Values estimated by a neural network for materials that may not exist (not simulated directly)

| Compound | Symmetry | System | Theory | Remark | Result |
|---|---|---|---|---|---|
| GaSb (gallium antimonide) | #216 | Ga-site vanadium | ML-hybrid DFT (HSE06) | further charges may be stable | acceptor level (0/−1) above Ev 0.6 eV |
| stannite-type Ag2ZnSnS4(110) with an orthorhombic Pd2B(010) overlayer | - | - | ML-r2SCAN+rVV10 with HSE06 band edges | this method failed a lab check | ΦBn 0.5 eV |
| TaGa6Co6Ge13 (tantalum gallium cobalt germanide) | #160 | - | ML-DFT (r2SCAN) | without LO-TO splitting | highest-frequency Γ mode without LO–TO splitting 297 cm^-1 |
| In(101)/Ga2O3(010) (β-gallia type) interface | - | - | ML-r2SCAN+rVV10 with HSE06 band edges | - | ΦBn 1.0 eV |
| Ra9Al4Co2Hg2Se17 | #227 | - | ML-r2SCAN+rVV10 | - | ΔEf -1.6 eV atom⁻¹ |
| a-Er0.5Si0.5N1.17/single-layer WSe2 | - | - | ML-r2SCAN with hybrid band edges | a learned potential made the glass; this method failed a lab check; 4f levels left out | ΔEc (insulator relative to the semiconductor) 1.4 eV |
| SrBe8Cd7Ge16P32 | #82 | (213) slab | ML-DFT (r2SCAN) | - | specific surface energy 0.8 J/m2 |
| GdSc(BO3)2 | #11 | - | ML-DFT (r2SCAN) | - | ε∞ 3.5 |
| Sr2ZnIn12Cu8Sn | #123 | - | ML-DFT (LDA) | - | bulk modulus 76 GPa |
| Mo in Al at 650 K | - | - | ML-DFT (r2SCAN) | - | Gibbs free energy of grain boundary segregation -0.3 eV |
| single-layer BiOI contacted by Cd(10-10) | - | - | ML-r2SCAN+rVV10 with HSE06 band edges | this method failed a lab check | ΦBn -0.4 eV |
| Pd5AgSi (palladium silver silicide) | #123 | - | ML-DFT (r2SCAN) | - | shear elastic modulus 49 GPa |
| a-Ge0.49As0.26S0.18Sb0.07 | - | - | ML-r2SCAN+rVV10 | a learned potential made the glass | tensile modulus 50 GPa |
| NiAl2GeO6 | #146 | - | ML-hybrid DFT (HSE06) | - | ε∞ 3.6 |
| interface of InxGa1−xAs (x = 0.625) with InxAl1−xAs (x = 0.125) grown on InAs(001) | - | - | ML-HSE06 with spin–orbit coupling | this method failed a lab check | valence band step from the second layer to the first layer 0.3 eV |
| Sb2RbBaInZrTe3 | #14 | - | ML-DFT (r2SCAN) | - | ΔEf -1.0 eV atom⁻¹ |
| Ra-Mg-Al compound Ra4Mg3Al | #123 | - | ML-DFT (r2SCAN) | - | ΔEf 0.0 eV atom⁻¹ |
| PaCoTe3Se | #198 | - | ML-r2SCAN+rVV10 | - | bulk modulus 55 GPa |
| largely disordered Al3Lu/a-ZrO2, with 7 O/nm² at the interface | - | - | ML-DFT (r2SCAN) | a learned potential made the glass | work per unit area to separate the interface without relaxation 3.6 J/m2 |
| Li-Mg-Co compound LiMg3Co | #63 | (151) slab | ML-DFT (r2SCAN) | - | work function Φ 3.4 eV |
| BiSSe | #12 | (10-1) slab, from the bulk band edges | ML-r2SCAN+rVV10 | - | ionisation energy 5.3 eV |
| Yb3Ge5/In2AsP(001) interface | - | - | ML-r2SCAN with HSE06 band edges | this method failed a lab check | ΦBn -0.4 eV |
| Rh3Pt2P3 (rhodium platinum phosphide) | #63 | (021) slab | ML-DFT (r2SCAN) | - | work function Φ 5.1 eV |
| OsB2 on 6H-SiC(000-1) | - | - | ML-r2SCAN with HSE06 band edges | this method failed a lab check | ΦBn 1.0 eV |
| interface of In0.1875Al0.1875Ga0.625As0.5Sb0.5 with Al0.25Ga0.75As0.5625P0.4375 grown on GaAs(001) | - | - | ML-HSE06 with spin–orbit coupling | this method failed a lab check | valence band step from the second layer to the first layer 0.9 eV |
| NiGe4Sb | #186 | - | ML-r2SCAN+rVV10 | - | shear elastic modulus 31 GPa |
| Pd | Fm-3m | dilute Ru solute | ML-DFT (r2SCAN) | - | solution energy relative to the elemental solute 0.5 eV |
| As2Te2O (2L) | - | - | ML-r2SCAN+rVV10 | this method failed a lab check | ideal work of separation 0.33 J/m2 |
| amorphous Ni74Al26 oxide | - | - | ML-DFT (r2SCAN) | a learned potential made the glass | εs 11 |
| SiTi2C2 | #71 | (103) slab | ML-RPBE | - | RPBE-calculated adsorption energy E_ads for OH -1.0 eV |
| C3H9BF3P | #11 | - | ML-r2SCAN+rVV10 | - | estimated band gap Eg 6.7 eV |
| NiTi2NbN4 (nickel titanium niobium nitride) | #8 | - | ML-DFT (r2SCAN) | - | ΔEf -1.3 eV atom⁻¹ |